Estimates from a network trained on simulations for real and hypothetical materials (not calculations).

With ML-r²SCAN, we obtain for the (111) surface of HfMnSiF (space group P4/nmm) a work function of 3.90 eV. With ML-r²SCAN, we obtain for Al14.6Ta12.8Si10.1O39.4N23.1 glass (remark: a learned potential made the glass) a formation energy of -2.22 eV/atom.